Read every value below as a machine-learned estimate of what the stated method would give, not as a calculation or measurement. Some random noise has been added.

For reference, the ML-estimated r2SCAN relaxed film-substrate work of separation for the Tl(0001)/rock salt-type TiC(001) junction incorporating 13.4 atoms/nm² of C (remark: not checked against measurements) is about 1.3 J/m2.
Density functional theory with ML-estimated HSE06 puts the sequential binding energy (energy with which the preformed neutral cluster holds one further neutral interstitial) for an extra vanadium atom between lattice sites added to a complex of one vacancy and one Te on adjoining lattice sites in Ge (Fd-3m) at about 2.7 eV.
Question: For a layer of TiN(001) on a substrate of TaN(10-10) (tungsten carbide structure) with 0.30 ML of C sandwiched between them (remark: this method has passed no lab check, and failed one on pairs that react), what is the work of separation after relaxation in ML-estimated r2SCAN+rVV10? Answer: 1.1 J/m2.
With ML-estimated r2SCAN, the interfacial segregation energy (energy at the preferred interface site, taking the semiconductor interior as zero) for one Ni atom in an interstitial position at the buried interface of amorphous HfO2-covered Ge(001) (remark: an idealized interface; a learned potential made the glass) is -0.5 eV.
Within the ML-estimated HSE06 approximation, the pair binding energy (neutral charge states, negative if unbound) for Br substituting for Se and a single Sn atom replacing W side by side in WSe2 (P63/mmc) takes the value 1.7 eV.
We report the ML-estimated HSE06 defect-pair binding energy (all species neutral, positive for attraction) for HfSiO4 containing As substituting for O and the Ti interstitial as nearest neighbours as 5.32 eV.
When the 1NN complex of the Ti interstitial with the Li_i defect in zinc-blende AlAs is treated with ML-estimated HSE06, the binding energy (separated minus paired, all defects neutral) is about 0.68 eV.
The ML-estimated HSE06 prediction for the neutral complex binding energy of O at a site normally held by S as a nearest neighbour of interstitial Na in bulk 2H-WS2 is 1.26 eV.
